Estimates, from a fitted model

For each compound: ML-estimated indentation hardness [GPa]; ML-estimated heat of formation [eV per atom]
TaHO3 [R3c, rhombohedral] | 8.8 -2.5
Gd0.98Pd0.02ZnSi | 4.45 -0.70
Mg2.99Y0.01N2 | 9.8 -1.0
NbGa | 7.3 -0.39
V2N3 [P-1, triclinic] | 14.0 -0.8
La1.95Cr0.05Te3 | 2.14 -1.7
Rh0.6Ir0.4 | 1.42 -0.01
NiSe2O6 | 4.29 -0.9
EuGeSb4S8 | 1.57 -0.61
MnAlPd2 | 2.98 -0.67
Ta3CoGe | 11.7 -0.34
ScB4 | 31.9 -0.61
Ta0.77Fe0.23 [R-3m, rhombohedral] | 10.2 -0.07
FeH2I | 1.96 -0.13
Nb11Ge8 [Pnma, orthorhombic] | 8.8 -0.52
ScNi3 | 3.77 -0.43
Mo2YCrC2 | 8.2 -0.29
IrAs1.92P0.08 | 12.0 -0.50
Ta0.92Re0.08 | 3.51 -0.07
Ti2N2S [Cmc2_1, orthorhombic] | 8.1 -1.6
CeVSi4 [Pbam] | 8.1 -0.57
Nb0.2Mo0.8As0.97 [Fm-3m, cubic] | 7.4 -0.40
BiP (bismuth monophosphide) | 1.14 -0.02
PrO6 | 2.73 -1.2
Sc3TaIn8 | 2.13 -0.40
Re3Ge6.7Ga0.3 | 8.0 -0.05
IrC2 | 21.6 0.34
ZnSnBiAgTe4 | 1.19 -0.26
Ga2SiCl2O4 [Pnma] | 5.1 -2.3
SnIr5 | 5.4 -0.05
FeMo | 9.7 0.02
Tc4CdO15 | 2.81 -1.4